Working with Sn0.3In0.7S? Remember its ML-estimated direct bandgap is 1.78 electron volts.

Similarly, the ML-estimated direct gap of TlSn2Br5 is 3.13 electronvolts.

Sample: AgP2O6. Known ML-estimated minimum direct gap: 1.73 eV.